Machine-learning estimates, not calculations

ML-predicted HSE predicts that the $\mathrm{W_{Zr}}$-$\mathrm{Co_{i}}$ associate in ZrHfO$_4$ (Pc) (an ordered alloy) (remark: shallow levels aren't counted) has a (-1/0) acceptor level above the valence band of 4.55 eV. ML-estimated HSE gives the $\mathrm{Cu_{Ge}}$-$\mathrm{Lu_{Ge}}$ associate in rutile GeO$_2$ (remark: shallow levels aren't counted) a (-4/-3) transition level above the valence band of 2.89 eV. ML-HSE gives the $\mathrm{H_{i}}$-$\mathrm{Li_{i}}$ associate in monoclinic HfO$_2$ (remark: shallow levels aren't counted) a (-2/0) transition level above the valence band of 5.69 eV. estimated HSE gives the $\mathrm{P_{Al}}$-$\mathrm{Sr_{Al}}$ associate in theta-Al$_2$O$_3$ (remark: shallow levels aren't counted) a (-3/-1) transition level above the valence band of 6.2 eV.